{"formula": "AlGaN2(000-1)/AuCu interface", "xc": "ML-DFT (r2SCAN)", "interfacial energy [J m⁻²]": 1.9}
{"formula": "GaBO3 (gallium orthoborate)", "sg": "R32, #155", "case": "300 K", "xc": "ML-DFT (r2SCAN)", "lattice contribution to thermal conductivity in the isotopically pure limit [W/mK]": 12}
{"formula": "Zr10KO3C8", "sg": "R-3m, #166", "xc": "ML-r2SCAN+rVV10", "ΔE_f [eV per atom]": -1.6}
{"formula": "NbBaCsS4", "sg": "P21/m, #11", "xc": "ML-hybrid DFT (HSE06)", "predicted electronic band gap [eV]": 3.3}
{"formula": "Cr3CuO8", "sg": "C2/m, #12", "xc": "ML-r2SCAN+U", "shear modulus of elasticity [GPa]": 36}
{"formula": "HgGa2ZnCa8Li3", "sg": "C2/m, #12", "case": "Ga vacancy diffusion, path: the easiest", "xc": "ML-r2SCAN on a learned potential's paths", "activation barrier for hopping [eV]": 1.6}
{"formula": "Pd7Ge2Te", "sg": "I4/mmm, #139", "xc": "ML-DFT (r2SCAN)", "unscreened plasma frequency [eV]": 4.3}
{"formula": "Zr14Pr42Li7O10", "sg": "C2/m, #12", "xc": "ML-DFT (r2SCAN)", "unscreened plasma frequency [eV]": 1.5}
{"formula": "(001) GdAsO surface", "sg": "Amm2, #38", "xc": "ML-DFT (r2SCAN)", "surface energy γ [J m⁻²]": 0.9}
{"formula": "SrCs2S2", "sg": "P21/c, #14", "xc": "ML-DFT (r2SCAN)", "ε_elec from r2SCAN": 3.3}
{"formula": "ErTmAg2S4", "sg": "P312", "case": "temperature: 300", "xc": "ML-DFT (r2SCAN)", "κ_L (avg., isotopically pure, 300 K, r2SCAN-BTE) [W/mK]": 0.8}
{"formula": "C10H8BrN3O2", "sg": "P-1, #2", "case": "300 K", "xc": "ML-DFT (r2SCAN)", "lattice contribution to thermal conductivity in the isotopically pure limit [W/mK]": 1.5}
{"formula": "C12H19BO4", "sg": "P-1, #2", "case": "neutral v_{O} center, under oxygen-rich conditions", "xc": "ML-DFT (r2SCAN)", "formation energy E_f [eV]": 3.1}
{"formula": "Zn2NCl", "sg": "R3c", "xc": "ML-DFT (r2SCAN)", "total (electronic + ionic) dielectric constant": 13}
{"formula": "SrBa2Sn3Te6", "sg": "P-3m1", "case": "(12-34) surface", "xc": "ML-r2SCAN+rVV10", "surface energy γ [J m⁻²]": 0.4}
{"formula": "C:H glass (22 at.% H, 2.467 g/cc)", "xc": "ML-DFT (r2SCAN)", "remark": "a learned potential made the glass", "static relative permittivity": 10}
{"formula": "Zr3Ti on amorphous Al2O3 with 7 O/nm² between them", "xc": "ML-DFT (r2SCAN)", "remark": "a learned potential made the glass", "unrelaxed W_ad [J m⁻²]": 2.5}
{"formula": "BeFeWB2", "sg": "Pmc21, #26", "xc": "ML-PBEsol with spin–orbit coupling", "ρ(300 K) [μΩ-cm]": 39}
{"formula": "Ni5Pt2", "sg": "C2/m", "case": "(112) surface", "xc": "ML-DFT (r2SCAN)", "electron work function [eV]": 5.0}
{"formula": "bcc W(100) on top of BaGeF6(11-20)", "xc": "ML-r2SCAN+rVV10", "remark": "this method failed a lab check", "interfacial work of separation [J m⁻²]": 0.8}
{"formula": "PtRhP6", "sg": "C2/m, #12", "xc": "ML-hybrid DFT (HSE06)", "predicted electronic band gap [eV]": 0.0}
{"formula": "HgCuLiI4", "sg": "P222, #16", "xc": "ML-r2SCAN+rVV10", "electron effective mass [m_0]": 0.3}
{"formula": "NpZnBaO5", "sg": "C2/c, #15", "xc": "ML-DFT (r2SCAN)", "shear modulus of elasticity [GPa]": 33}
{"formula": "Sb–Se–S glass (59 at.% Sb, 11 at.% Se and 30 at.% S)", "xc": "ML-r2SCAN+rVV10", "remark": "a learned potential made the glass", "formation energy [eV per atom]": -0.1}